Surrogate-model predictions

## Fm-3m Cu(111)/P-4m2 HgCdTe<sub>2</sub>(001) [zincblende (100)]
ML-predicted r²SCAN+rVV10 results
remark: this method failed a lab check: work of separation
work of separation per unit area: 1.1 J m⁻²